These calculated values have been blurred a little, so none is exact.

Within approximate PBE0, the E_bind for N(O)⁺² + V(In)⁰ ⇌ (N(O)-V(In))⁺² (positive if bound) for the N(O)-V(In) associate in bixbyite indium sesquioxide (No. 206) comes to 5.42 eV.
Checked the approximate r²SCAN (Ansatz, on a learned potential's structure, mesh ang: 24) segregation energy per defect for a Σ3 (112) twin boundary in copper with sulfur replacing the host atom at one spacious site per 2 boundary unit cells and got -0.83 eV.
When Te_Ge or Te_Si at the interface between Si and the Si₀.₇₅Ge₀.₂₅(001) substrate (1.66 × 10¹⁴ atoms per square centimeter) (remark: the alloy is an ordered stand-in) is treated with approximate HSE06, the site energy when replacing silicon in the second atomic layer of Si₀.₇₅Ge₀.₂₅, with the main interface site taken as zero is 0.0 eV.
Question: For ZrO₂ with a largely disordered Ti₃Tl overlayer, interfacial oxygen 2 nm⁻² (remark: a learned potential made the glass), what is the work of adhesion W_ad for rigid separation in approximate r²SCAN? Answer: 3.24 J/m2.
